Estimated by a model fitted to DFT

Crystal	Space group	System	Method	Remark	Result
wurtzite ZnO	P63mc	Al on Zn's site next to interstitial vanadium (V, which isn't a vacancy)	ML-predicted HSE06 hybrid DFT	shallow levels aren't counted	(+3/+2) charge transition level above the VBM 1.46 eV
diamond cubic Si	Fd-3m	Pd on Si's site next to Pd on Si's site	surrogate HSE06 hybrid DFT	shallow levels aren't counted	(+1/0) charge transition level above the VBM 0.27 eV